- VTlFr$_{2}$Cl$_{6}$ (Fm$\bar{3}$m, #225): ML-r²SCAN+U+rVV10 splitting between the lowest CB and the next like-spin CB 1.48 eV
- RuNiZnO$_{4}$ (Imma, #74): ML-r²SCAN+U splitting between the lowest CB and the next like-spin CB 0.06 eV